Properties predicted by machine learning for known or invented materials (not simulated directly):

Calculations on a single Ru ↔ Ti site swap in ZnRuTi (I4mm) (charge: 0) with ML-r2SCAN yield a total energy change on exchanging the positions of two nearby atoms of 1.94 eV.

With ML-r2SCAN+rVV10, we obtain for C14H10Br2Cu2Mo4 (P21/c) a conduction-band effective mass of 3.1 m0.

Calculations on a C substitutional on O (C_O) in zirconium(IV) oxide (P21/c) with ML-r2SCAN with HSE06 band edges (remark: further charges may be stable) yield a (-/0) defect level above the top of the valence band of 3.08 eV.

Calculations on Zn2La6N (P21/c) with ML-r2SCAN yield an estimated E_gap of 0.00 eV.

Calculations on AuO (C2/m) with ML-HSE06, on the structure from r2SCAN yield a high-frequency dielectric constant (HSE06) of 8.2.

Calculations on the F-terminated diamond(111)/ZrRh3 interface with ML-r2SCAN yield an energy per unit interface area of -3.65 J/m2.

With ML-r2SCAN, we obtain for the NiTb4K(001) surface (Cmc21) a surface energy σ of 0.40 J/m2.

With ML-r2SCAN, we obtain for the Zn2CuSr3Si3(110) surface (Cmcm) a vacuum work function of 3.16 eV.

With ML-r2SCAN with HSE06 band edges, we obtain for In vacancy in InAl2N3 (Cmc21) (remark: further charges may be stable) a (-/0) defect level above the top of the valence band of 1.67 eV.

Calculations on the cubic LuMg(110)/TiO2(110) [P42/mnm] interface with ML-r2SCAN+rVV10 with HSE06 band edges (remark: this method failed a lab check) yield an n-type SBH of 0.35 eV.

Calculations on the GaZr3B(221) surface (Pm-3m) with ML-r2SCAN yield a vacuum work function of 3.49 eV.

With ML-r2SCAN+rVV10, we obtain for NpPuBa2S6 (P21) a conduction-band effective mass of 11.3 m0.

Calculations on Ga2Zr5N3 (R-3m) with ML-r2SCAN yield an E_form of -1.41 eV atom⁻¹.

Calculations on Fe2Ga4As3P3O24 (F222) with ML-r2SCAN+U yield an effective hole mass of 14.1 m0.

With ML-HSE06, we obtain for the BiAl2Y3O10(111) surface (Cc) (from the bulk band edges) an E_vac − E_VBM of 7.40 eV.

Calculations on a-Ti0.7Ta0.27Nb0.03O2.15 with ML-r2SCAN+rVV10 (remark: a learned potential made the glass) yield a formation energy E_f of -3.20 eV atom⁻¹.

With ML-r2SCAN+rVV10 with HSE06 band edges, we obtain for cubic TbNiSb(110)/monoclinic MgWO4(010) (remark: 4f levels left out) a valence band offset ΔE_v (positive if lower in MgWO4) of 4.21 eV.

With ML-r2SCAN, we obtain for dibarium silicide (Pnma) (remark: without LO-TO splitting) a highest Γ-point phonon frequency of 199 cm^-1.

With ML-r2SCAN+rVV10, we obtain for Bi(0001) in contact with Co-ended CoSi(111) (remark: this method failed a lab check) a reversible work per unit area to separate the interface into two free surfaces of 1.25 J/m2.

Calculations on Pt(111) in contact with OsO2(110) with ML-r2SCAN+rVV10 (remark: this method failed a lab check) yield a reversible work per unit area to separate the interface into two free surfaces of 1.90 J/m2.

Calculations on monolayer α-In2Se3 (tetrahedral In down) contacted by Cu(100) with ML-r2SCAN+rVV10 with HSE06 band edges (remark: this method failed a lab check) yield an n-type SBH of 0.21 eV.

With ML-r2SCAN+U, we obtain for Ni4TiGeO8 (F-43m) (remark: without LO-TO splitting) a highest Γ-point phonon frequency of 775 cm^-1.

Calculations on BaAl4Ge3Se4O24 (I-4m2) with ML-r2SCAN yield a conduction-band effective mass of 0.54 m0.

Calculations on SnCr2GeO8 (Cm) with ML-r2SCAN+rVV10 yield an E_form of -2.01 eV atom⁻¹.

Calculations on RbBaCuCl4 (P21/m) with ML-r2SCAN+rVV10 yield an E_form of -2.11 eV atom⁻¹.

With an ML model of a dielectric-dependent hybrid with spin–orbit coupling, we obtain for the β-Ga0.75Al1.25O3/β-Ga2O3 heterojunction, coherently strained to (−201)-oriented β-Ga2O3 (remark: this method failed a lab check) a conduction band offset ΔE_c (positive if lower in β-Al1.25Ga0.75O3) of -1.04 eV.

Calculations on P6H8AgBrN2 (P21/c) with ML-r2SCAN+rVV10 yield an estimated E_gap of 2.79 eV.

With ML-r2SCAN, we obtain for Ca12TaGe2Au6 (Pmn21) a modulus of rigidity of 18.8 GPa.

With ML-r2SCAN, we obtain for dilute-limit Mn incorporation in face-centered cubic gold a solution energy relative to the elemental solute of -0.88 eV.

Calculations on KHfSc2TiSbP4 (Pmm2) with ML-r2SCAN yield an E_form of -1.24 eV atom⁻¹.

With ML-r2SCAN+U, we obtain for Fe8Sb2O15 (R32) a K_0 of 50.4 GPa.

Calculations on the Ga2PtK(10-13) surface (P-3m1) with ML-r2SCAN+rVV10 yield a vacuum work function of 3.05 eV.